A fitted model's guesses for possibly hypothetical materials:

Compound; Space group; Method; Result
NaBaIn2(PO4)3; C2/c; ML-r²SCAN shifted to the HSE06 gap; birefringence Δn at 589 nm 0.018
CrPd4Au3; Pmma; ML-DFT (r2SCAN); density of states at the Fermi energy 0.7 per eV per atom